Rough figures, taken from calculations and perturbed at random

approximate HSE06 predicts that the Re_Mo substitutional defect as a nearest neighbour of a vacancy left by a missing S atom in 2H-MoS2 (remark: the donor level of Re_Mo is probably too deep) has a binding energy at E_F = mid-gap of 1.07 eV. approximate HSE06 gives Ca on the Al site paired with Ga in place of one Al atom in wurtzite AlN [P63mc] an energy lowering upon pairing, Ca_Al(+1) + Ga_Al(0) → Ca_Al–Ga_Al(+1) of -0.07 eV. approximate HSE06 gives an extra, interstitial C atom next to a C_i interstitial in 4H-SiC a pair binding energy at total charge +2 of 3.07 eV. approximate HSE06 predicts that the Mg_Hf-W_Hf pair in monoclinic HfO2 [P21/c] has a binding energy of the pair in charge state -2 of 0.13 eV. approximate HSE06 gives a lithium atom at an interstitial site beside a boron atom occupying a gallium site in wurtzite GaN an energy released by the reaction B_Ga(0) + Li_i(+1) → B_Ga–Li_i(+1) of 0.09 eV. approximate HSE06 gives a vacancy on the Ge site next to a H atom at an interstitial site in SiGe, ordered as zinc blende (the real alloy is random) (remark: v_Ge–H_i(-1) can rearrange into a lower defect; v_Ge(0) can rearrange into a lower defect) a binding energy of the complex formed via v_Ge(0) + H_i(-1) → v_Ge–H_i(-1) of 2.18 eV. approximate HSE06 predicts that the nearest-neighbour pair of the Al-on-Zr substitution and one W atom in place of a host Hf atom in Hf0.5Zr0.5O2 in hafnia's polar orthorhombic form, with Hf and Zr in alternate (001) planes (remark: some electrons of Al_Zr–W_Hf(-4) may be the host's own; some electrons of W_Hf(-6) may be the host's own; W_Hf(-6) may not be converged; the host may rearrange around W_Hf(-6)) has a binding energy for E_F pinned at the conduction band's bottom of -0.42 eV. approximate HSE06 predicts that Al occupying one Ge site as a nearest neighbour of S occupying one Ge site in Ge-I has a binding energy of the +1 complex of 1.07 eV. approximate HSE06 predicts that the nearest-neighbour pair of the H_i defect and interstitial H in θ-Al2O3 [C2/m] has a fixed-charge binding energy for H_i(-1) + H_i(-1) → H_i–H_i(-2) of 0.26 eV. approximate HSE06 predicts that In on Ga's site next to S on As's site in zinc-blende GaAs has an equilibrium binding energy at mid-gap of -0.23 eV. approximate HSE06 gives interstitial carbon beside aluminum replacing a carbon atom in C [Fd-3m] (remark: Al_C–C_i(+2) has rearranged away from the named sites) a binding energy (positive if they attract) (Al_C(+1) + C_i(+1) → Al_C–C_i(+2)) of 3.97 eV. approximate HSE06 predicts that a vacancy left by a missing Si atom paired with substitutional O on the N site at nearest-neighbour distance in orthorhombic Si2N2O (remark: O_N–v_Si can rearrange into a lower defect; the host may rearrange around v_Si(-2); v_Si can rearrange into a lower defect) has an equilibrium binding energy at mid-gap of 3.98 eV. approximate HSE06 gives Al on Zn's site next to a vacancy of S in sphalerite (ZnS) a pair binding energy at total charge -1 of 0.81 eV. approximate HSE06 gives the S_As substitutional defect adjacent to one Si atom in place of a host Ga atom in In0.5Ga0.5As, with In and Ga in alternate (001) planes (the real alloy is mostly random) an equilibrium binding energy at the conduction band's bottom of -0.79 eV. approximate HSE06 predicts that one Ag atom in place of a host Cd atom in the first coordination shell of As at a site normally held by Te in cubic CdTe (remark: the host may rearrange around As_Te(+1)) has a complex binding energy, Ag_Cd(0) + As_Te(+1) + h⁺ → Ag_Cd–As_Te(+2) of 1.21 eV. approximate HSE06 gives the nearest-neighbour configuration of a vacant O site and a vacancy left by a missing O atom in zircon-type ZrSiO4 a binding energy (positive if they attract) (v_O(-2) + v_O(-1) → v_O–v_O(-3)) of -0.01 eV. approximate HSE06 predicts that the Ga_Si-Se_Si complex in silicon has a E_B (neutral) of 2.07 eV. approximate HSE06 gives sulfur on the oxygen site next to a vacant zinc site in wurtzite ZnO (remark: S_O–v_Zn can rearrange into a lower defect) a stabilization energy of the pair in S_O(0) + v_Zn(0) → S_O–v_Zn(0) of 2.14 eV. approximate HSE06 predicts that a complex of N on the O sublattice and the V_O defect at nearest-neighbour separation in hafnon, HfSiO4 (remark: the host may rearrange around N_O–v_O(+6); N_O–v_O(+6) may not be converged) has a defect-pair binding energy for N_O(+4) + v_O(+2) → N_O–v_O(+6) of -1.77 eV. approximate HSE06 gives a nearest-neighbor pair of Ca in place of one Ga atom and substitutional Be on the Ga sublattice in β-Ga2O3 a binding energy (positive if they attract) (Fermi level at the conduction band's bottom) of -0.03 eV. approximate HSE06 gives the Cl_Se-V_Zn pair in zinc-blende ZnSe [F-43m] a defect-pair binding energy for Cl_Se(+1) + v_Zn(-2) → Cl_Se–v_Zn(-1) of 1.16 eV. approximate HSE06 gives a complex of Cl occupying one O site and Ta at a site normally held by Zr at nearest-neighbour separation in monoclinic ZrO2 a binding energy (positive if they attract) (Cl_O(+1) + Ta_Zr(0) → Cl_O–Ta_Zr(+1)) of 0.25 eV. approximate HSE06 predicts that a nearest-neighbor pair of Y at a Ca site and substitutional La on the Ca sublattice in CaF2 [Fm-3m] (remark: the host may rearrange around La_Ca–Y_Ca(0); the host may rearrange around La_Ca(-1)) has an energy released by the reaction La_Ca(-1) + Y_Ca(+1) → La_Ca–Y_Ca(0) of 0.89 eV. approximate HSE06 gives magnesium in place of one boron atom next to a vacant nitrogen site in zinc-blende BN (remark: v_N can rearrange into a lower defect) an association energy for Mg_B(-1) + v_N(-1) → Mg_B–v_N(-2) of 2.3 eV. approximate HSE06 predicts that a complex of the O-on-P substitution and the N_P substitutional defect at nearest-neighbour separation in zinc-blende GaP has a Fermi-level-dependent binding energy at mid-gap of 0.39 eV.